Predictions of a model fitted to DFT for possibly hypothetical materials.

Calculations on the (151) face of WB2O6 (#63) (from the bulk band edges) with ML-r²SCAN yield a VBM depth below vacuum of 8.36 eV.
Calculations on the (10-10) face of thallium(I) hexafluoroarsenate (#166) (from the bulk band edges) with ML-r²SCAN yield a VBM depth below vacuum of 8.79 eV.